# Machine-learning estimates for known or invented materials (not simulated directly)

## CaLa6Y (P4/mmm)
ML-r²SCAN results
plasma frequency: 2.29 eV

## Li2Ca24Al10Te12Ir3Pt9 (Pm)
ML-r2SCAN+rVV10 results
plasma frequency: 1.78 eV

## LaGa (P4/nmm)
ML-r²SCAN results
plasma frequency: 2.99 eV

## Ba12AgAu5 (C2/m)
ML-r2SCAN+rVV10 results
plasma frequency: 1.94 eV